crystal; space group; theory; estimated band gap [eV]
CdK6As2O; No. 166; ML-G0W0 with spin-orbit coupling; 1.85